Compound & Functional & Remark & Ideal work of separation with unrelaxed surfaces [J/m2] \\
\hline
Ga3Pt on amorphous HfO2 & ML-r²SCAN & a learned potential made the glass & 0.9 \\
crystalline TaAlC2/a-HfO2 gate stack & ML-r²SCAN & a learned potential made the glass & 2.1 \\
Sn3Al/a-HfO2 gate stack, interfacial oxygen 2 nm⁻² & ML-r²SCAN & a learned potential made the glass & 2.2 \\
crystalline YZrN2/a-Al2O3 gate stack, interfacial oxygen 7 nm⁻² & ML-r²SCAN & a learned potential made the glass & 3.4 \\
largely disordered Y3Tl on amorphous ZrO2 & ML-r²SCAN & a learned potential made the glass & 4.7 \\
Ta3Tc on amorphous ZrO2 & ML-r²SCAN & a learned potential made the glass & 3.6 \\
crystalline Ru3Al/a-ZrO2 gate stack, interfacial oxygen 7 nm⁻² & ML-r²SCAN & a learned potential made the glass & 2.5 \\
crystalline IrZn/a-HfSiO4 gate stack, interfacial oxygen 2 nm⁻² & ML-r²SCAN & a learned potential made the glass & 1.2 \\
crystalline Ca3Hf/a-ZrO2 gate stack & ML-r²SCAN & a learned potential made the glass & 4.0 \\
crystalline Pd3Sc/a-Al2O3 gate stack, interfacial oxygen 2 nm⁻² & ML-r²SCAN & a learned potential made the glass & 3.1 \\
crystalline Zr/a-HfSiO4 gate stack, interfacial oxygen 7 nm⁻² & ML-r²SCAN & a learned potential made the glass & 1.9 \\
CoNb/a-HfO2 gate stack & ML-r²SCAN & a learned potential made the glass & 2.9 \\
crystalline RuPb/a-ZrO2 gate stack, interfacial oxygen 2 nm⁻² & ML-r²SCAN & a learned potential made the glass & 1.3 \\
crystalline MoTc/a-HfO2 gate stack & ML-r²SCAN & a learned potential made the glass & 2.5 \\
crystalline MoGa/a-HfSiO4 gate stack & ML-r²SCAN & a learned potential made the glass & 0.7 \\
crystalline WZr/a-ZrO2 gate stack & ML-r²SCAN & a learned potential made the glass & 4.1 \\
largely disordered BeTa on amorphous HfSiO4 with 4.5 O/nm² between them & ML-r²SCAN & a learned potential made the glass & 2.1 \\
Pd3Ti/a-Al2O3 gate stack, interfacial oxygen 4.5 nm⁻² & ML-r²SCAN & a learned potential made the glass & 3.0 \\
crystalline NbW on amorphous ZrO2 & ML-r²SCAN & a learned potential made the glass & 3.3 \\
Ti/a-SiO2 gate stack & ML-r²SCAN & a learned potential made the glass & 3.5 \\
Ta3Re/a-SiO2 gate stack & ML-r²SCAN & a learned potential made the glass & 2.5 \\
largely disordered Sc3Zn/a-Al2O3 gate stack & ML-r²SCAN & a learned potential made the glass & 4.4 \\
Ir3Mo/a-HfSiO4 gate stack, interfacial oxygen 4.5 nm⁻² & ML-r²SCAN & a learned potential made the glass & 1.4 \\
Ir3Mg on amorphous HfSiO4 & ML-r²SCAN & a learned potential made the glass & 1.6 \\